Machine-learning estimates, not calculations

At the ML-r2SCAN+rVV10 level, the tin(110)/titanium(III) oxide (11-20) interface shows an ideal work of separation (W_sep) of 1 J m⁻². According to ML-r2SCAN+rVV10, the barium hydride chloride (001)/manganese(II) oxide (100) interface has an ideal work of separation (W_sep) of 0.5 J m⁻². According to ML-r2SCAN+rVV10, the technetium(0001)/indium germanate (010) interface (remark: this method failed a lab check: work of separation) has an ideal work of separation (W_sep) of 1.9 J m⁻². According to ML-r2SCAN+rVV10, the BaAgP(10-10)/cubic carbon(100) interface has an ideal work of separation (W_sep) of 1.5 J m⁻².